Values estimated by a neural network for real and hypothetical materials (not first-principles results):

Calculations on a ZnMgTe (Zn content 56.25%)/HgZnTe (Hg content 50%) heterostructure grown on InAs0.8Sb0.2(001) with ML-HSE06 + SOC (remark: this method failed a lab check) yield a ΔE_c (Hg0.5Zn0.5Te relative to Zn0.5625Mg0.4375Te) of -1.0 eV.
Calculations on Ge0.875Sn0.125/Si0.75Ge0.25 on Ge(001) with ML-HSE06 + SOC (remark: this method failed a lab check) yield a ΔE_c (Si0.75Ge0.25 relative to Ge0.875Sn0.125) of -0.5 eV.
Calculations on an In0.125Al0.8125Ga0.0625N/AlGaN (Al content 75%) heterostructure grown on GaN(10−10) with ML-HSE06 + SOC (remark: this method failed a lab check) yield a ΔE_c (Al0.75Ga0.25N relative to In0.125Al0.8125Ga0.0625N) of 0.3 eV.
With ML-HSE06 + SOC, we obtain for an InGaP (In content 50%)/AlAs heterostructure grown on InP0.5625Sb0.4375(110) (remark: this method failed a lab check) a ΔE_c (AlAs relative to In0.5Ga0.5P) of 0.5 eV.